| compound | symmetry | functional | static dielectric constant κ |
|---|---|---|---|
| Be8 Mg7 P2 Sb28 Si15 | Cm | ML-r²SCAN and HSE06 | 11.8 |
| Cd2 Cu4 Ga2 S11 Si2 | R-3 | ML-r2SCAN | 9.7 |
| Mo2Si2O7 | P21/c | ML-r²SCAN and r²SCAN+rVV10 | 7.6 |
| Ga1 Na1 O4 Pd1 | Imma | ML-r2SCAN | 9.7 |
| La2 O6 Sn1 Zn1 | R-3 | ML-r2SCAN | 29.8 |
| CaMgP2O7 | P-1 | ML-r2SCAN | 8.7 |
| Ca4 S1 Sb2 | I-42d | ML-r²SCAN and r²SCAN+rVV10 | 18.5 |
| I1 K5 O6 | R3 | ML-r2SCAN | 7.4 |
| Ba4 Ge4 Mn1 S6 Se7 | I-4 | ML-r²SCAN+rVV10 and HSE06 | 10.1 |
| Lu2 O5 Ru1 | P1 | ML-r2SCAN | 17.6 |
| Mn2SbF6 | P42/mnm | ML-r²SCAN+U and HSE06 | 11.6 |
| Ca3 Cu6 S10 Ti2 | I-42m | ML-r²SCAN and r²SCAN+rVV10 | 10.6 |